Estimates, from a fitted model

# ML-estimated fundamental band gap [eV]; ML-estimated Debye temperature Θ_D [K]; ML-estimated total thermal conductivity [W/(m K)]
Mg2NdO4 [I4_1/a]: 5.18 541 3.94
Li2Ca3(SeO3)4: 5.19 342 1.77
Eu0.76Ba0.24O: 1.26 321 1.88
Ag2HgSe4Si: 1.55 168 0.328
Cr3In2S7: 1.35 299 3.11
SnMg3SrNa2Se7: 2.35 228 0.80
In5Zn4KTe12: 1.50 165 1.06
Tl4CdBr6: 3.14 113 0.297
RbLu7Se11: 1.82 195 1.67
Sb4Cl0.5Br1.5O5: 2.84 205 1.09
BaNi2MoO6: 2.05 387 2.71
Mn3C3Cl2: 2.41 309 6.8
ScRbSe4: 1.63 206 1.07
Rb2TeAs2Br4O7: 3.14 177 0.89
Cs3Na2Sb2F15: 6.16 203 1.01
SrZn2Ge3As6: 0.99 276 1.92
AlCdAgTe3: 1.83 172 0.76
PrNdCr2O6: 2.95 521 3.51
CaMg3S4 [Cmmm]: 4.69 486 5.1
Na4EuSn3As3P: 0.62 219 1.23
Mo0.82W0.18S0.18Se1.82 [P6_3/mmc]: 1.58 260 18.7
Al0.71Ga0.29As [F-43m]: 2.17 371 20.2
PbPdLa2O5: 1.86 308 1.83
CsMnAg2HgBr7: 2.29 115 0.276